Estimated by a model fitted to DFT

beta-Si3N4 [P63/m], Mg on Si's site next to S on N's site | estimated HSE06 (remark: shallow levels aren't counted) | E(-1/-3) − E_VBM 5.66 eV
α-quartz SiO2 [P3221], Lu on Si's site next to S on O's site | ML-estimated HSE06 (remark: shallow levels aren't counted) | transition level above valence band (0/-1) 3.46 eV